C₂₄H₂₈B₂N₄Ni (P1̄, #2) / ML-r²SCAN / modulus of rigidity (G) 4.86 GPa
IrPd8 (I4/mmm), (100) surface / ML-r²SCAN / work function Φ 4.80 eV
amorphous Mo56Al28Ba16 oxide / ML-r²SCAN+rVV10 (remark: a learned potential made the glass) / mass density 4.55 g/cm³
film of Bi(0001) on ScPO₄(100) / ML-r²SCAN+rVV10 with HSE06 band edges / electron barrier height 1.91 eV